In place of calculations or measurements, all entries below give a machine-learned model's estimate of what the named method would yield. Some random noise has been added.

For Na substituting for Si paired with Te substituting for O at nearest-neighbour distance in α-quartz SiO2 (remark: all defects neutral), the pair binding energy expected from ML-predicted HSE06 is 7.15 eV.
In the ML-predicted HSE06 description of an extra N atom between lattice sites with one F atom in place of a host As atom as its nearest neighbour in zinc-blende GaAs (remark: all defects neutral), the pairwise binding energy is 3.0 eV.
Within the ML-predicted HSE06 approximation, the pairing energy (isolated neutral defects minus neutral pair, positive if bound) for a single Cl atom replacing O directly beside a single N interstitial in θ-Al2O3 takes the value about 2.54 eV.
Within ML-predicted HSE06, the binding energy (energy released when two neutral defects form a neutral pair) for monolayer WS2 with an added Hf atom on top of the layer sitting right next to the Be_W substitutional defect comes to about 5.2 eV.
In this work, the defect binding energy (pair and separate parts all uncharged, positive means bound) for the nearest-neighbour pair of F substituting for O and the Ge_La substitutional defect in La2O3 (P-3m1) at the ML-predicted HSE06 level is 1.3 eV.
The ML-predicted HSE06 value of the defect-pair binding energy for one Au atom in place of a host In atom and the As vacancy on neighbouring sites in InGaAs2 (P-4m2) (remark: all defects neutral) is about 1.0 eV.
Within ML-predicted HSE06, the binding energy (drop in energy from two distant neutral defects to one neutral pair) for a defect pair in Ga2O3 with N at a site normally held by O next to B substituting for Ga comes to -0.11 eV.
ML-predicted HSE06 predicts the neutral binding energy (referenced to the two isolated neutral defects, positive if pairing is favoured) for BeO (P63mc) with an extra N atom between lattice sites sitting right next to Li occupying one Be site to be about 1.9 eV.
ML-predicted HSE06 pairing energy (isolated neutral defects minus neutral pair, positive if bound) for the Ag interstitial and the As_O substitutional defect on neighbouring sites in wurtzite BeO: about 5.6 eV.
For reference, the ML-predicted HSE06 pair dissociation energy (energy needed to split the neutral pair into isolated neutral defects) for the nearest-neighbour configuration of Sb at a site normally held by Si and a vacant C site in SiC (P63mc) is about 2.6 eV.
ML-predicted HSE06 predicts the association energy (energy released on pairing, with all species neutral) for a complex of an interstitial Hf atom and one Sr atom in place of a host Si atom at nearest-neighbour separation in β-Si3N4 to be 9.66 eV.
ML-predicted HSE06 predicts the pairwise binding energy for the 1NN complex of Co occupying one Ga site with a single Ni interstitial in Ga2O3 (C2/m) (remark: all defects neutral) to be about -0.04 eV.
